Estimates from a network trained on simulations for possibly hypothetical materials

crystal; method; remark; n-SBH [eV]
P63/mmc Tb(10-10) on Cmcm Ta3N5(001); ML-r2SCAN+rVV10 with HSE06 band edges; "this method failed a lab check; 4f levels left out"; 0.06